Estimates for ideal, clean interfaces

the TiSi₂(010) (Cmcm)/orthorhombic Pb₂OClF(010) interface was studied in ML-r2SCAN+rVV10 (remark: this method failed a lab check: work of separation), where its interfacial work of separation equals 0.61 J/m^2.

Within ML-r2SCAN+rVV10, P42/nmc Nb4O5(100) on R-3m TlBiTe2(10-14) (remark: this method failed a lab check: work of separation) is found to have an interfacial work of separation of 2.03 J/m^2.

Within ML-r2SCAN+rVV10, the interface between Pd(001) and Na₂O(111) (remark: this method failed a lab check: a work of adhesion's change between two substrates) is found to have an interfacial work of separation of 0.75 J/m^2.

the fcc Al(100)/tetragonal AgAlS₂(101) interface was studied in ML-r2SCAN+rVV10 (remark: this method failed a lab check: work of separation), where its interfacial work of separation equals 1.33 J/m^2.

the hexagonal Ru₇B₃(101̄0)/trigonal Ta₂C(011̄1) interface was studied in ML-r2SCAN+rVV10, where its interfacial work of separation equals 5.2 J/m^2.

the tetragonal MnIr(101)/monoclinic MgV₂O₆(001) interface was studied in ML-r2SCAN+rVV10 (remark: this method failed a lab check: work of separation), where its interfacial work of separation equals 1.33 J/m^2.

Within ML-r2SCAN+rVV10, the cubic SrTiO₃(110)/rhombohedral RbLaO₂(101̄4) interface is found to have an interfacial work of separation of 0.61 J/m^2.

the tetragonal NbP(103)/hexagonal WSe₂(0001) interface was studied in ML-r2SCAN+rVV10 (remark: this method failed a lab check: work of separation), where its interfacial work of separation equals 0.39 J/m^2.

P63/mmc Zr3Al3C5(0001) on P-421c Pd4Se(100) was studied in ML-r2SCAN+rVV10, where its interfacial work of separation equals 3.86 J/m^2.

the fcc Ag(100)/cubic InP(110) interface was studied in ML-r2SCAN+rVV10 (remark: this method failed a lab check: work of separation), where its interfacial work of separation equals 1.27 J/m^2.

Within ML-r2SCAN+rVV10, Pm-3m ScRh3(111) on P4/mbm Hf3Si2(100) is found to have an interfacial work of separation of 4.36 J/m^2.

the cubic Co₂MnSi(110)/tetragonal WSi₂(110) interface was studied in ML-r2SCAN+rVV10, where its interfacial work of separation equals 4.11 J/m^2.

Within ML-r2SCAN+rVV10, the defect chalcopyrite ZnAl₂Se₄(001)/orthorhombic Sr₃Sn₂O₇(100) interface is found to have an interfacial work of separation of 1.1 J/m^2.

Within ML-r2SCAN+rVV10, the trigonal Pd₃P₂S₈(0001)/rhombohedral RbHoO₂(0001) interface is found to have an interfacial work of separation of 0.5 J/m^2.

Within ML-r2SCAN+rVV10, P63/mmc SrAgP(10-10) on I4/mmm Sr2ZnN2(001) is found to have an interfacial work of separation of 0.75 J/m^2.

Within ML-r2SCAN+rVV10, the hexagonal Re(101̄0)/rhombohedral HgIn(011̄2) interface is found to have an interfacial work of separation of 2.69 J/m^2.